Formula, Functional, Remark, E [GPa]
amorphous 81.7ZrO2-18.3Al2O3 (mol%), ML-r2SCAN+rVV10, a learned potential made the glass, 144
amorphous Pt52B48 oxynitride with 9% N, ML-r2SCAN+rVV10, a learned potential made the glass, 64
a-As43Ge32Te25, ML-r2SCAN+rVV10, a learned potential made the glass, 32.9
a-Hf58Si12S30, ML-r2SCAN+rVV10, a learned potential made the glass, 127
amorphous 66.7In2O3-33.3TiO2 (mol%), ML-r2SCAN+rVV10, a learned potential made the glass, 109
a-Sb32As25In43, ML-r2SCAN+rVV10, a learned potential made the glass, 42.8
amorphous 52TiO2-48HfO2 (mol%), ML-r2SCAN+rVV10, a learned potential made the glass, 136
W79Mo14Zr7 metallic glass, ML-DFT-r2SCAN, a learned potential made the glass; the modulus is about 15% above a fully relaxed glass's, 201
amorphous 67SiO2-33ZrO2 (mol%), ML-r2SCAN+rVV10, a learned potential made the glass, 72
amorphous Te72Ta28 oxide, ML-r2SCAN+rVV10, a learned potential made the glass, 57
amorphous 52.7Al2O3-47.3MgO (mol%), ML-r2SCAN+rVV10, a learned potential made the glass, 141
a-Ge37Se40Te23, ML-r2SCAN+rVV10, a learned potential made the glass, 20.7